The numbers that follow are not calculations or measurements: all are machine-learned estimates of what the specified method would give. Some random noise has been added.

The defect-pair binding energy (all species neutral, positive for attraction) obtained with estimated DFT-HSE06 for single-layer MoSe2 containing the Se vacancy and a single Zr atom replacing Mo as nearest neighbours is 1.5 eV.
Checked the estimated DFT-HSE06 binding energy (positive if they attract) (between neutral defects) for a pair made of bromine on the oxygen site and manganese on the aluminum site in corundum (Al2O3) and got 2.10 eV.
Estimated r2SCAN+rVV10 predicts the relaxed separation work for Ag (001) in contact with Al2O3 (0001) (corundum structure) across an interface containing an amount of P equivalent to 0.83 ML (remark: this method failed a lab check: a work of adhesion's change between two substrates) to be about 0.7 J/m².
Estimated binding energy (positive means attraction) for neutral pair from neutral constituents for a magnesium–nickel defect pair (Mg_Si–Ni_i) in Si (silicon) (estimated DFT-HSE06): 1.5 eV.
Estimated solute segregation energy (energy with the dopant at its preferred interface site less that with it in the semiconductor) for AuZn (relaxed from COD 1510322) on Si (110) with interstitial Ag at the interface (remark: an idealized interface) (estimated DFT-r2SCAN): -2.4 eV.
The estimated DFT-r2SCAN value of the segregation energy (negative when the best interface site is more stable than a site inside the semiconductor) for an extra Au atom between lattice sites at the interface that Si (001) forms with YZn (remark: an idealized interface) is -3.38 eV.
The value we adopt for the estimated DFT-HSE06 trapping energy (energy released when the neutral cluster binds one more neutral interstitial) of a dopant-vacancy complex of composition Ga3V in silicon-I with the B_i defect attached is about 4.5 eV.
Checked the estimated DFT-r2SCAN relaxed separation energy per unit area for the CuAu (101)/NaF (001) (rock salt type) interface after the addition of 0.40 ML of H (remark: not checked against measurements) and got 0.2 J/m².
At the estimated DFT-HSE06 level, the binding energy (cost of moving the two defects far apart, all species neutral) for the B_Te substitutional defect adjacent to W occupying one Te site in single-layer MoTe2 is about 0.58 eV.
When Ti at an interstitial site at the junction of a-Tm0.9Zn0.1O1.45 and Ge (001) (remark: an idealized interface; a learned potential made the glass) is treated with estimated DFT-r2SCAN, the best-site segregation energy (interface minus semiconductor interior) is -7.53 eV.
In the case of a nitrogen–yttrium defect pair (N_Ge–Y_Ge) in Ge, the binding energy of the complex (energy cost of separating the pair) for neutral defects from estimated DFT-HSE06 is 3.1 eV.
For the interstitial trapping energy (energy before capture minus energy after, neutral charge states throughout) for a vacant site bordered by two As in substitutional positions in diamond-cubic Ge (Fd-3m) with an interstitial B atom attached, the estimated DFT-HSE06 value is 4.4 eV.
